Rough figures, taken from calculations and perturbed at random

{"compound": "zinc-blende Si0.5Ge0.5", "system": "vacancy–As defect pair (Va_Si–As_Si), compositionally ordered alloy", "method": "approximate HSE06", "remark": "As_Si–v_Si(-2) can rearrange into a lower defect; As_Si–v_Si(-3) can rearrange into a lower defect", "(2-/3-) CTL above the VBM [eV]": 1.12}
{"compound": "diamond cubic elemental silicon", "space_group": "Fd-3m", "system": "Sb–Ge defect pair (Sb_Si–Ge_Si)", "method": "approximate HSE06", "Eb (positive means attraction) for Ge_Si× + Sb_Si• ⇌ (Ge_Si-Sb_Si)• [eV]": 0.02}
{"compound": "ordered Hf0.5Zr0.5O2", "space_group": "Pc", "system": "Ag diffusing interstitially, ordered ferroelectric, q = +1", "method": "approximate r2SCAN", "barrier to migration in the [1 0 0] direction [eV]": 1.6}
{"compound": "sapphire (aluminum(III) oxide)", "system": "vacancy–Ge defect pair (Va_Al–Ge_Al)", "method": "approximate HSE06", "remark": "Ge_Al–v_Al(+2) can rearrange into a lower defect; the host may rearrange around Ge_Al–v_Al(+2); Ge_Al–v_Al can rearrange into a lower defect; the host may rearrange around v_Al(+1); v_Al can rearrange into a lower defect", "Eb (positive means attraction) for Ge_Al• + Va_Al• ⇌ (Ge_Al-Va_Al)•• [eV]": 0.17}
{"compound": "ZnTe", "space_group": "F-43m", "system": "Pd migration by the interstitial mechanism, zinc-blende, charge 0", "method": "approximate r2SCAN", "3D migration barrier [eV]": 0.2}
{"compound": "hexagonal gallium mononitride", "system": "vacancy–Cd defect pair (Va_Ga–Cd_Ga)", "method": "approximate HSE06", "remark": "Cd_Ga–v_Ga(-4) may not be converged; Cd_Ga–v_Ga can rearrange into a lower defect", "(3-/4-) CTL above the VBM [eV]": 3.31}
{"compound": "α-quartz silicon(IV) oxide", "space_group": "P3_221", "system": "Mg–C defect pair (Mg_Si–C_Si)", "method": "approximate HSE06", "remark": "C_Si–Mg_Si can rearrange into a lower defect; some electrons of C_Si(-2) may be the host's own; the host may rearrange around C_Si(-2)", "Eb (positive means attraction) for Fermi energy at the conduction band edge [eV]": 0.35}
{"compound": "4H-carborundum", "space_group": "P6_3mc", "system": "vacancy–Al defect pair (Va_C–Al_Si)", "method": "approximate HSE06", "Eb (positive means attraction) for neutral pair from neutral constituents [eV]": 2.88}
{"compound": "diamond-cubic germanium", "space_group": "Fd-3m", "system": "Bi–As defect pair (Bi_Ge–As_Ge)", "method": "approximate HSE06", "Eb (positive means attraction) for Fermi energy at mid-gap [eV]": -0.55}
{"compound": "bixbyite diindium trioxide", "system": "Zn–C defect pair (Zn_In–C_O)", "method": "approximate HSE06", "remark": "C_O–Zn_In(+5) may not be converged", "(5+/3+) CTL above the VBM [eV]": 1.99}
{"compound": "diamond (carbon)", "system": "Sn–P defect pair (Sn_C–P_C)", "method": "approximate HSE06", "remark": "P_C–Sn_C(-1) may not be converged", "Eb (positive means attraction) for Fermi energy at the conduction band edge [eV]": -0.81}
{"compound": "m-zirconium(IV) oxide", "system": "Y–Ta defect pair (Y_Zr–Ta_Zr)", "method": "approximate HSE06", "Eb (positive means attraction) for Ta_Zr• + Y_Zr′ ⇌ (Ta_Zr-Y_Zr)× [eV]": 0.35}
{"compound": "cuprite red copper oxide", "system": "vacancy–N defect pair (Va_O–N_O)", "method": "approximate HSE06", "Eb (positive means attraction) for neutral pair from neutral constituents [eV]": 0.39}
{"compound": "germanium(IV) oxide", "space_group": "P4_2/mnm", "system": "Ge-vacancy-assisted migration of Ge-site Sc, rutile, q = -5", "method": "approximate HSE06", "remark": "The guest and the vacancy have formal charges of one sign, so they may repel, and be kept together only by the definition", "barrier to migration in the [0 0 1] direction [eV]": 3.11}
{"compound": "CuAu-I ordered In0.5Ga0.5As", "system": "vacancy–vacancy defect pair (Va_In–Va_As), compositionally ordered alloy", "method": "approximate HSE06", "remark": "v_In can rearrange into a lower defect", "Eb (positive means attraction) for Va_As• + Va_In′ ⇌ (Va_As-Va_In)× [eV]": 1.73}
{"compound": "tungsten(IV) sulfide", "space_group": "P6_3/mmc", "system": "Zn diffusing interstitially, bulk 2H, q = +2", "method": "approximate r2SCAN", "(0 0 1) in-plane migration barrier [eV]": 0.69}